# ML estimates for possibly hypothetical materials (not simulated directly)

At the ML-r2SCAN+rVV10 level, MoS2 monolayer on a Cu3Au (111) electrode shows an unrelaxed work of separation W_sep of 0.84 J m⁻².
According to ML-r2SCAN+rVV10, PbI2 monolayer on a TaN (110) electrode has an unrelaxed work of separation W_sep of 2.37 J m⁻².
According to ML-r2SCAN+rVV10, MoTe2 monolayer on a CuZn (110) electrode has an unrelaxed work of separation W_sep of 0.70 J m⁻².
At the ML-r2SCAN+rVV10 level, SnO monolayer on a VS2 electrode shows an unrelaxed work of separation W_sep of 0.26 J m⁻².